Estimates from a network trained on simulations:

With ML-r2SCAN+U, we obtain for Ba2LaGe6WO15 in C2/m (at 300 K) a phonon thermal conductivity of the isotopically pure crystal of 2.0 W m-1 K-1.
With ML-DFT (r2SCAN), we obtain for In7FeF24 in Cc (temperature: 300) an isotope-pure κ_ph at T = 300 K, averaged over directions (BTE, r2SCAN) of 2.2 W m-1 K-1.